Estimated by a model fitted to DFT

crystal & functional & remark & W_sep [J m-2] \\
\hline
hexagonal MnBi(10-10) on top of bcc W(100) & ML-estimated r²SCAN+rVV10 & - & 3 \\
rutile RuO2(110) on top of fcc Ni(110) & ML-estimated r²SCAN+rVV10 & - & 2.3 \\
orthorhombic Hf3AlN(001) on top of hexagonal HfB2(10-11) & ML-estimated r²SCAN+rVV10 & - & 3.2 \\
cubic TiN(100) on top of trigonal MgAl2C2(10-11) & ML-estimated r²SCAN+rVV10 & this method failed a lab check: work of separation & 1 \\
Fm-3m La(100) on P4/mmm TiAl(110) & ML-estimated r²SCAN+rVV10 & - & 2.3 \\
cubic HfW2(100) on top of bcc Nb(110) & ML-estimated r²SCAN+rVV10 & - & 4.5 \\
AuCu3-type TmIn3(111) on top of monoclinic Nb2O5(100) & ML-estimated r²SCAN+rVV10 & this method failed a lab check: work of separation & 1.1 \\
cubic ScSb(100) on top of orthorhombic Cr3C2(100) & ML-estimated r²SCAN+rVV10 & - & 2.7 \\
P-3m1 La2O2Se(0001) on P4/nmm LaOF(101) & ML-estimated r²SCAN+rVV10 & - & 1.7 \\
hexagonal C(0001) on top of cubic GaSb(111)B & ML-estimated r²SCAN+rVV10 & this method failed a lab check: work of separation & 0.3 \\
tetragonal Mo3B2(100) on top of monoclinic PrCuS2(001) & ML-estimated r²SCAN+rVV10 & this method failed a lab check: work of separation & 2.3 \\
tetragonal CuAu(101) on top of trigonal Sc2C(10-10) & ML-estimated r²SCAN+rVV10 & - & 2.6 \\
rhombohedral TlBiS2(10-14) on top of antifluorite K2S(110) & ML-estimated r²SCAN+rVV10 & - & 0.7 \\
cubic LaS(100) on top of rhombohedral TlErS2(0001) & ML-estimated r²SCAN+rVV10 & this method failed a lab check: work of separation & 0.6 \\
β-Mn-type Mo3Al2C(100) on top of tetragonal Sr2Nb5O9(001) & ML-estimated r²SCAN+rVV10 & - & 2.4 \\
L12 CuAu3(100) on top of tetragonal NdOBr(001) & ML-estimated r²SCAN+rVV10 & this method failed a lab check: work of separation & 0.5 \\
α2-Ti3Al(0001) on top of CsCl-type HoHg(110) & ML-estimated r²SCAN+rVV10 & - & 2.8 \\
cubic TiIr3(110) on top of columbite CaNb2O6(100) & ML-estimated r²SCAN+rVV10 & this method failed a lab check: work of separation & 0.9 \\
Zn(0001) on PbWO4(101) (scheelite structure) & ML-estimated r²SCAN+rVV10 & this method failed a lab check: a work of adhesion's change between two substrates & 0.5 \\
P6/mmm NbAu2(11-20) on Fm-3m Al(110) & ML-estimated r²SCAN+rVV10 & - & 3 \\
P6/mmm TiB2(10-11) on Pnma Sr2Ge(010) & ML-estimated r²SCAN+rVV10 & this method failed a lab check: work of separation & 1.8 \\
bcc Mo(100) on top of stannite Cu2CdGeTe4(110) & ML-estimated r²SCAN+rVV10 & this method failed a lab check: work of separation & 3.1 \\
hexagonal C(0001) on top of trigonal ZrSe2(0001) & ML-estimated r²SCAN+rVV10 & this method failed a lab check: work of separation & 0.3 \\
Pm-3m TmMg(110) on Pnnm CrB4(101) & ML-estimated r²SCAN+rVV10 & - & 3.4 \\